1. CaYAuS₃ (R3̄): ML-HSE06, on the structure from r2SCAN+rVV10 optical dielectric constant ε_∞ calculated with HSE06 5.88
2. La₂Y₂Mg₃Si₂Ru₃ (I4̄m2): ML-r²SCAN K_0 76 GPa
3. film of hexagonal NbSe₂(0001) on hexagonal AlN(0001)B, lattice match 3: ML-r2SCAN+rVV10 with HSE06 band edges (remark: this method failed a lab check) n-type barrier height 4.28 eV
4. Al₆Cd₅In₂Sn₅O₂₈ (P2₁/m): ML-r²SCAN ion-clamped dielectric constant (r²SCAN) 4.20
5. TaMoN on 4H-SiC(0001): ML-r2SCAN with HSE06 band edges (remark: this method failed a lab check) n-type barrier height 1.16 eV
6. GaAs₀.₁₂₅P₀.₆₂₅Sb₀.₂₅/Hg₀.₅Zn₀.₅S heterojunction grown on In₀.₈₁₂₅Al₀.₁₈₇₅As(110): ML-HSE06 with spin–orbit coupling (remark: this method failed a lab check) barrier height for holes going from GaAs₀.₁₂₅P₀.₆₂₅Sb₀.₂₅ to Hg₀.₅Zn₀.₅S 0.95 eV
7. In₀.₃₇₅Ga₀.₆₂₅As₀.₈₇₅Sb₀.₁₂₅/In₀.₅Ga₀.₅As₀.₃₁₂₅P₀.₆₈₇₅ heterojunction grown on InP(001): ML-HSE06 with spin–orbit coupling (remark: this method failed a lab check) barrier height for electrons going from In₀.₃₇₅Ga₀.₆₂₅As₀.₈₇₅Sb₀.₁₂₅ to In₀.₅Ga₀.₅As₀.₃₁₂₅P₀.₆₈₇₅ 0.32 eV
8. F-43m BeS(110) on P42/mnm MgF2(100): ML-r2SCAN+rVV10 with HSE06 band edges barrier height for holes going from BeS to MgF₂ 5.26 eV